Properties predicted by machine learning for known or invented materials (not calculations)

Calculations on LaFe11Ga (Fmm2) with ML-r²SCAN yield an estimated electronic band gap of 0.00 eV.
With ML-r2SCAN with hybrid band edges, we obtain for the GaN–a-Lu0.6B0.4O1.5 interface (remark: a learned potential made the glass; this method failed a lab check) a band offset CBM(Lu0.6B0.4O1.5) − CBM(GaN) of 2.47 eV.
With ML-r2SCAN+rVV10, we obtain for amorphous La58Zr27Mo15 oxide (remark: a learned potential made the glass) a density of 5.98 g cm⁻³.
With ML-DD-r2SCANH with spin-orbit coupling, we obtain for Zr2SrO5 (No. 71) an estimated electronic band gap of 5.86 eV.